Crystal  Symmetry  Method  Estimated E$_{g}$ [eV]
triclinic ScGeB$_{2}$HO$_{7}$  No. 2  ML-r²SCAN+rVV10  4.91